Output of a DFT surrogate for real and hypothetical materials:

With ML-r2SCAN+rVV10, we obtain for Sr32Se31 (Pm-3m) a hole effective mass mp* of 2.19 mₑ.
With ML-r2SCAN, we obtain for Cu2Zr2O5 (P-1) a hole effective mass mp* of 5.9 mₑ.
With ML-r2SCAN, we obtain for Zn5TeSe4 (R3m) a hole effective mass mp* of 0.54 mₑ.
Calculations on Cs2TlAs (Amm2) with ML-r2SCAN+rVV10 yield a hole effective mass mp* of 1.48 mₑ.